Output of a DFT surrogate (not calculations)

| formula | symmetry | case | method | defect formation energy E_form of a closely spaced antisite pair [eV] |
|---|---|---|---|---|
| aluminum iron nickel arsenide (Al2Fe7Ni21As2) | P422, #89 | paired Al-on-Ni and Ni-on-Al antisites, charge: 0 | ML-DFT (r2SCAN) | 0.08 |